Machine-learning estimates, not calculations

We ran ML-estimated HSE06 on interstitially diffusing Pt in charge state +1 in Si2N2O (orthorhombic) and found that its activation energy for migration is 0.63 eV.
When interstitial N atoms [+1] in tetragonal SrTiO3 is calculated with surrogate r2SCAN, the hopping barrier for long-range diffusion is 1.64 eV.